# Values estimated by a neural network for real and hypothetical materials (not simulated directly)

Calculations on BaLaON in Pca21 (at 300 K) with ML-r²SCAN yield a κ_L (isotopically pure) of 5.3 W/(m K).
Calculations on Rb2ZnSi2Sn2Ge4P8 in I4/m, #87 (temperature: 300) with ML-r2SCAN+rVV10 yield an average lattice thermal conductivity κ_L at 300 K without isotope scattering (Boltzmann transport equation, r2SCAN) of 0.93 W/(m K).